# Approximate values from a learned model for possibly hypothetical materials (not calculations)

crystal  space group  theory  c-axis hole effective mass [m₀]
Tl4SrBr6  R-3c  ML-r2SCAN+rVV10  1.6
rhombohedral AgK3Se2  #167  ML-r2SCAN+rVV10  5
trigonal AgC2N3 (silver dicyanamide)  #152  ML-r2SCAN+rVV10  3
monoclinic RuMg3Ca3C2N7  #13  ML-r2SCAN meta-GGA  2.7
Cs3ZrSc3Ge4S17  P4/mmm  ML-r2SCAN+rVV10  4
Rb3MnO4  Imm2  ML-r2SCAN+U  11
orthorhombic ordered Ba0.5Sr0.5Al2O4  #44  ML-r2SCAN meta-GGA  5
rhombohedral Nb3AsSb6O24  #146  ML-r2SCAN meta-GGA  4